# Surrogate-model predictions for materials that may not exist (not first-principles results)

ML-DFT (r2SCAN) run on rhombohedral Co2Hf2N5Nb in R-3m, no. 166 finished: bulk elastic modulus = 228 GPa